Compound, Symmetry, Theory, Effective mass of holes [m0]
thallium tungstate, C2, ML-r²SCAN+rVV10, 1.95